Surrogate-model predictions

We ran ML-predicted HSE06 on a pair made of fluorine substituting for nitrogen and a gallium self-interstitial in GaN (gallium(III) nitride) and found that its binding energy of the complex (positive = bound) for (F(N)–Ga(i))^{•} from F(N)^{×} + Ga(i)^{•} is 1.75 eV.
When interstitial Li next to interstitial Ni in diamond cubic Si (Fd-3m) is calculated with ML-estimated HSE06, the binding energy of the complex (positive = bound) for neutral defects is 0.08 eV.